formula  space group  system  functional  remark  result
K2Hf3O6(O2)  P21/m  -  ML-DFT-HSE06  -  ε_s 9.9
amorphous Co34Fe32P25Al9 alloy  -  -  ML-DFT-r2SCAN  a learned potential made the glass; the modulus is about 15% above a fully relaxed glass's  Young's modulus E 163 GPa
BaAgScTe3(130)  Cmcm  -  ML-DFT-r2SCAN  -  VBM depth below vacuum 4.35 eV
Ti3Al(10-10) [P63/mmc] on a LiAlGe(110) [F-43m] substrate  -  -  ML-r²SCAN+rVV10 with HSE06 band edges  this method failed a lab check  n-type barrier height 0.22 eV
monolayer SnSe/Tl(0001)  -  -  ML-r²SCAN+rVV10  -  unrelaxed work of adhesion 0.54 J m-2
WSe2(0001) [P63/mmc] with a Pt(111) [Fm-3m] overlayer, coincidence cell 2  -  -  ML-r²SCAN+rVV10  this method failed a lab check  work of separation (WoS) 0.99 J m-2
RhRu/a-SiO2 gate stack  -  -  ML-DFT-r2SCAN  a learned potential made the glass; this method failed a lab check  effective workfunction Φ_eff 4.46 eV
iron monosilicide (FeSi)  Pm-3m  neutral V_Fe, Fe-rich  ML-DFT-r2SCAN  -  formation energy E_f 0.62 eV
RuGa2  P63/mmc  single Ru ↔ Ga site swap, charge: 0  ML-DFT-r2SCAN  -  total energy change on exchanging the positions of two nearby atoms 1.93 eV
junction between InxGa1−xAs (x = 0.125) and GaAs1−xPx (x = 0.9375), (001) orientation, at the in-plane lattice constant of GaAs  -  -  ML-HSE06+SOC  this method failed a lab check  conduction band discontinuity ΔE_c (positive if higher in the second layer) 0.20 eV
a-Si0.61Lu0.29B0.1O1.67N0.09  -  -  ML-r²SCAN with HSE06's shift  a learned potential made the glass; this method failed a lab check  predicted Tauc-plot optical bandgap 6.02 eV
Nb3La on amorphous HfO2 with 2 O/nm² between them  -  -  ML-DFT-r2SCAN  a learned potential made the glass; this method failed a lab check  effective workfunction Φ_eff 3.40 eV
Si3P4  P-43m  -  ML-DFT-r2SCAN  -  electronic dielectric permittivity ε_el (r2SCAN meta-GGA) 11.9
Zr3Cu4Si2/Si(110) interface  -  -  ML-DFT-r2SCAN  -  specific interface energy γ_i 0.63 J m-2
silicon nitride (Si3N4)  C2/m  (001) facet, from the bulk band edges  ML-DFT-r2SCAN  -  VBM depth below vacuum 7.06 eV
Ga-doped Ti at 850 K  -  -  ML-DFT-r2SCAN  -  ΔG_seg at grain boundaries -0.26 eV
InPO3  Pnma  -  ML-DFT-r2SCAN  -  electronic dielectric permittivity ε_el (r2SCAN meta-GGA) 3.86
Ba3ZrHf2O9  P-3m1  -  ML-DFT-r2SCAN  -  ε_s 43.4
Nb15FeC8  R3m  -  ML-DFT-PBEsol  -  predicted energy gap 0.00 eV
GaAs(110) [F-43m] with a WC(10-10) [P-6m2] overlayer, coincidence cell 2  -  -  ML-r²SCAN+rVV10  this method failed a lab check  work of separation (WoS) 1.69 J m-2
BeSiN2(100) [Pna21] with a Na2O(110) [Fm-3m] overlayer  -  -  ML-r²SCAN+rVV10  this method failed a lab check  work of separation (WoS) 2.20 J m-2
junction between ZnTe and In0.3125Al0.25Ga0.4375As0.8125Sb0.1875, (001) orientation, at the in-plane lattice constant of GaSb  -  -  ML-HSE06+SOC  this method failed a lab check  conduction band discontinuity ΔE_c (positive if higher in the second layer) -1.11 eV
largely disordered La3Cu/a-HfO2 gate stack  -  -  ML-DFT-r2SCAN  a learned potential made the glass  unrelaxed W_sep 3.60 J m-2
SrZn2As2(10-11) [P-3m1]/InGaZnO4(11-20) [R3m] stack  -  -  ML-r²SCAN+rVV10 with HSE06 band edges  -  valence band discontinuity ΔE_v (positive if higher in the film) 2.86 eV
amorphous Zr67Al24B9 alloy  -  -  ML-DFT-r2SCAN  a learned potential made the glass  mass per unit volume 5.64 g/cm^3
Pb2UO2(VO4)2  P21/c  neutral O vacancy, O-rich  ML-DFT-r2SCAN  -  formation energy E_f 3.33 eV
CuAuO2  P63/mmc  -  ML-DFT-HSE06  -  predicted energy gap 0.00 eV
AlN(10−10) covered by Pd(111)  -  -  ML-r²SCAN+rVV10 with HSE06 band edges  -  n-type barrier height 3.57 eV
a-Se41Ge37Te22  -  -  an ML model of a learned potential  -  density (d) 4.62 g/cm^3
HfZrO4  P21  (001) surface  ML-DFT-r2SCAN  -  γ_surf 1.54 J m-2
K2ZnMo2O8  P-4  -  ML-DFT-HSE06  without LO-TO splitting  top zone-centre optical mode 977 1/cm
P42/nmc HfO2(001) on P63/mmc SrAgP(10-12)  -  -  ML-r²SCAN+rVV10 with HSE06 band edges  -  valence band discontinuity ΔE_v (positive if higher in the film) -4.90 eV